According to ML-r²SCAN, Hf₂Pt₉Zn (space group P4/mmm) has a K of 243 GPa. According to ML-r²SCAN, MgNb₂Pd₃Pt₆ (space group I4/mmm) has a K of 223 GPa. At the ML-r²SCAN level, Sr₂HoNbO₆ (space group Fm3̄m) shows a K of 157 GPa. According to ML-r2SCAN+U, FeSbN₂F₂ (space group C2/c) has a K of 43 GPa. At the ML-r²SCAN level, PtAs (space group Cmcm) shows a K of 141 GPa. According to ML-r²SCAN, BeCa₃F₈ (space group Pm3̄m) has a K of 84 GPa. According to ML-r2SCAN+rVV10, C2HK5N4 (space group P4/ncc) has a K of 32 GPa. According to ML-r2SCAN+U, Na3Ti6VMoO16 (space group P-1) has a K of 87 GPa. At the ML-r²SCAN level, Zr₃Ni₂SiGa₂Al (space group Amm2) shows a K of 147 GPa. According to ML-r²SCAN, Nb3CuN (space group Cmcm) has a K of 222 GPa. According to ML-r²SCAN, La12Pt6Cu (space group Im-3) has a K of 46 GPa. According to ML-r²SCAN, Ga2RuTi (space group P4/mmm) has a K of 165 GPa. At the ML-r2SCAN+rVV10 level, La₃GaSe₆ (space group Cmc2₁) shows a K of 54 GPa. According to ML-r²SCAN, RbNa₂ (space group P6/mmm) has a K of 9 GPa. At the ML-r²SCAN level, TaO₂Tc (space group Immm) shows a K of 227 GPa. According to ML-r²SCAN, V₅Si₂Hg₁₅Pd₆ (space group I4/mmm) has a K of 88 GPa.